Formula & Symmetry & Functional & Width of the hyperbolic frequency range [eV] \\
\hline
SrAgZr3 & I4mm & ML-r²SCAN & 0.00 \\